Surrogate-model predictions:

Calculations on the (11-2) monoclinic RuAlSr2O6 surface (space group C2/m, monoclinic) with ML-r²SCAN yield a surface energy of 1.42 J/m².
With ML-r2SCAN+rVV10 with HSE06 band edges, we obtain for tetragonal SnO2(110) covered by cubic Ca3BiN(110) a valence offset (film less substrate) of 3.71 eV.